ML-RPBE gives the (001) surface of BaZr8NbGa26ScO5 (I4mm) an adsorption energy of atomic chlorine at the GGA-RPBE level of -1.30 eV.